Machine-learning estimates, not calculations

monoclinic hafnium dioxide, Na-Cu pair (Na_i–Cu_i)
functional: ML-predicted DFT-HSE06
binding energy Eb (> 0 is attractive) for Cu_i^+3 + Na_i^+1 -> (Cu_i-Na_i)^+4: -0.42 eV